Estimates, from a fitted model

For each compound: ML-estimated band gap [electron volts]; ML-estimated θ_D [K]; ML-estimated formation enthalpy [eV per atom]; ML-estimated Vickers hardness [GPa]
DySBr₀.₅Cl₀.₅, 3.4 200 -2.37 2.13
CuNbSi₀.₀₆N₁.₉₄, 1.4 430 -0.59 10.5
Lu₀.₅Y₁.₅O₃, 5.5 450 -3.94 9.0
N3F2, 5.5 160 -0.15 0.73
BaZrSe₃, 1.1 220 -1.89 2.25
MgCdTe₂, 2.4 170 -0.76 0.94
Al₀.₇₆Ga₀.₂₄As, 2.2 370 -0.55 6.0
Ba₁.₉₂Sr₀.₀₈CaMoO₆, 2.7 410 -2.94 7.5